| Crystal | Symmetry | System | Theory | Remark | Result |
|---|---|---|---|---|---|
| Ca2Si (100) [Pnma] deposited on WS2 (0001) [P63/mmc] | - | - | ML-r2SCAN+rVV10 with HSE06 band edges | - | valence offset (film less substrate) 1.17 eV |
| AgAlSeO | I212121, orthorhombic | - | ML-r2SCAN meta-GGA | - | electronic permittivity 5.33 |
| Sn2PtGe2 | P4/mbm, tetragonal | - | ML-r2SCAN meta-GGA | - | plasma frequency 5.32 eV |
| BiTaO4 | Pnc2 | Mo on Bi's site | an ML model of the study of a defect (r2SCAN, against HSE06's band edges) | further charges may be stable | defect's formation energy in mid-gap, under the growth that favours it 0.66 eV |
| TeW2SO12 | P-6m2, hexagonal | - | ML-r2SCAN+U+rVV10 | - | shear modulus 61 GPa |
| ScAl(BTe3)2 | R-3 | - | ML-r2SCAN+rVV10 | - | mean electron effective mass 0.65 electron masses |
| Cd2Ge2AsP3 | C2, monoclinic | - | ML-r2SCAN meta-GGA | - | electronic permittivity 11.6 |
| Sm2Pd5Cu5(1 0 1) surface | Pmmm, orthorhombic | - | ML-r2SCAN meta-GGA | - | surface energy 1.54 J/m² |
| Cd3Al2Se6 | R3, rhombohedral | - | ML-GW (G0W0 from HSE06) | - | predicted band gap 3.06 eV |
| Ag3P11 | Cm | - | ML-r2SCAN meta-GGA | without LO-TO splitting | highest zone-center phonon frequency 486 cm⁻¹ |
| Sr2NbN3 | C2/c, monoclinic | interstitial nitrogen (N_i) | ML-r2SCAN with HSE06 band edges | further charges may be stable | transition level above valence band (0/-1) 2.04 eV |
| Gd6Y2Se9O3 | P-1, triclinic | oxygen-site vacancy (VO) | ML-DD-RSH-CAM | further charges may be stable | transition level above valence band (+1/0) 2.32 eV |
| Mg2Zr3PdHg2Al | Amm2, orthorhombic | - | ML-r2SCAN meta-GGA | - | shear modulus 47.3 GPa |
| HfS3 (001) [P21/m] on HoNiSb (110) [F-43m] | - | - | ML-r2SCAN+rVV10 | this method failed a lab check | work of separation 1.26 J/m² |
| amorphous Sb24Ge5Te71 | - | - | ML-HSE06 hybrid DFT | a learned potential made the glass | predicted gap without tail states 1.13 eV |
| KBaSr2CuSc2O5Te2 | I-4m2, tetragonal | - | ML-r2SCAN meta-GGA | - | electronic permittivity by r2SCAN 5.09 |
| KRbAc2Cr4O16 | P-3m1, trigonal | - | ML-HSE06 hybrid DFT | - | electronic permittivity 3.03 |
| Zn0.0625Cd0.9375Se/AlAs0.5625Sb0.4375 heterojunction, strained to CdSe0.875Te0.125 (001) | - | - | ML-HSE06+SOC | this method failed a lab check | electron barrier from the first layer into the second 0.85 eV |
| CsAg3Sn2Se4O2 | Cmc21, orthorhombic | - | ML-r2SCAN+rVV10 | - | shear modulus 10.6 GPa |
| Tm2O3–InP interface | - | - | ML-r2SCAN with hybrid band edges | a learned potential made the glass; this method failed a lab check; 4f levels left out | electron barrier 2.33 eV |
| Zn4B6O12Se | I-43m | - | ML-r2SCAN meta-GGA | - | formation energy -2.26 eV per atom |
| non-crystalline Te0.75Ge0.16S0.09 | - | - | ML-r2SCAN+rVV10 | a learned potential made the glass | formation energy 0.05 eV/atom |
| aluminum | R-3m, rhombohedral | Mo in dilute solid solution | ML-r2SCAN+rVV10 | - | heat of solution from its element -0.53 eV |
| bilayer Na2Pt(OH)6 | - | - | ML-r2SCAN+rVV10 | this method failed a lab check | work of separation 0.620 J/m² |
| Ba3Ca3Sn2Au6(4 0 -1) surface | C2/m, monoclinic | - | ML-r2SCAN meta-GGA | - | surface energy 0.60 J/m² |
| non-crystalline Ge0.44Al0.41Sc0.15O1.72 | - | - | an ML model of a learned potential | - | density 3.43 g/cm³ |
| CaInBi4(1 0 1) surface | Cmcm, orthorhombic | - | ML-r2SCAN+rVV10 | - | work function 3.95 eV |
| Cu2MgSiTe3S | Cm | N on Te's site | ML-r2SCAN+rVV10 with HSE06 band edges | further charges may be stable | transition level above valence band (0/-1) 0.05 eV |
| Zr (10-10)/single-layer WSi2N4 contact | - | - | ML-r2SCAN+rVV10 | - | unrelaxed work of separation 0.65 J/m² |
| Ba5Ni2GeP3Au2 | R3m, rhombohedral | - | ML-r2SCAN, quasi-harmonic to first order | - | mean linear thermal expansion at 300 K by r2SCAN 14.4 10⁻⁶/K |
| Nd2O2Se (01-11) [P-3m1] contacted by RuAl (100) [Pm-3m] | - | - | ML-r2SCAN+rVV10 with HSE06 band edges | this method failed a lab check; 4f levels left out | electron barrier 1.17 eV |
| LaRh3N | Pm-3m, cubic | - | ML-r2SCAN meta-GGA | - | bulk modulus 191 GPa |